Estimates, from a fitted model

Columns: ML-estimated enthalpy of formation [eV/atom]; ML-estimated thermal conductivity λ [W/mK]
EuCl5, -1.7, 1.11
CNi2, 0.07, 26.5
Ag3PSe3, -0.15, 0.313
ZnSi3Te7, -0.21, 1.68
Tm1.29Mn0.71O3, -3.3, 3.58
NbSnBr7, -0.9, 0.60
FeBi25S39, -0.32, 0.80
In0.66Pd1.34, -0.58, 39.5
ZnLu2O4 [I-42d], -3.3, 5.5
ErBiMo2S9, -0.78, 1.10
Mg(HF2)2, -2.7, 4.27
Pr2Sm3Nb3Sn2O19, -3.2, 1.58
SrCu6, -0.04, 80
CaSb, -1.0, 2.09
SmS2, -2.0, 2.06
GdCo [No. 221], -0.17, 13.5
EuLaO3, -3.6, 3.48
Fe1.96Ni0.04O3, -1.7, 9.6
Ir1.69Ni0.31Zn11, -0.22, 20.6
NaH2IO, -1.2, 1.17
Mg3Ga2As4, -0.54, 2.76
SbTa2, -0.19, 8.4
Mg2As5, -0.35, 2.63
Li2B2 [No. 71], -0.26, 30.6
Cd3I7, -0.67, 0.65
K3InN2, -0.10, 2.85
I2O3 [No. 19], -0.37, 1.81
Sr(HSe)2, -1.0, 2.80
MgZr, -0.04, 26.0
Ta8S, -0.27, 4.38
Ir5Pd2, 0.03, 110
MnCdSb2O8, -1.6, 3.62